Provenance: each value below was estimated by a machine-learned model emulating the named method, and none was calculated or measured. Some random noise has been added.

The entry for the Rh(111)/Al2O3(0001) (corundum structure) junction incorporating 10.2 atoms/nm² of B (remark: not checked against measurements) records the ML-predicted r2SCAN separation energy per unit area (after relaxation, impurity kept on the side that minimizes the energy) as 1.5 J/m².
ML-predicted r2SCAN puts the segregation energy (energy change on moving the dopant from inside the semiconductor to its most stable interface site) for the C_Si substitutional defect at the Si(111) face beneath a layer of CaGe2 (remark: an idealized interface) at about 0.20 eV.
The short answer is that the ML-predicted r2SCAN dopant segregation energy (positive if the dopant prefers the semiconductor interior to every interface site) for the Be_Si substitutional defect at the interface of TiCu2Al (relaxed from COD 1541231) on Si(111) (remark: an idealized interface) is -2.27 eV.
Evaluating the pair binding strength (energy by which the neutral pair lies below its separate neutral constituents) for Pt at a site normally held by C next to an interstitial B atom in C with ML-predicted HSE06 gives about 4.27 eV.
